- tetragonal FeNi(001) deposited on tetragonal tin monoxide (001): ML-r²SCAN+rVV10 with HSE06 band edges (remark: this method failed a lab check) electron injection barrier -0.1 eV
- hexagonal C (#194), Sc as a dilute alloying solute: ML-r²SCAN+rVV10 solution energy E_sol (elemental solute reference) 5.1 eV
- hexagonal Er2 Se3 Si3 Sn1 (#187): ML-rev-vdW-DF2 enthalpy of formation -0.9 eV atom⁻¹
- AlAs0.125Sb0.875/GaAs0.375Sb0.625 on In0.625Al0.375As(110): ML-HSE06+SOC (remark: this method failed a lab check) valence band step from GaAs0.375Sb0.625 to AlAs0.125Sb0.875 -0.2 eV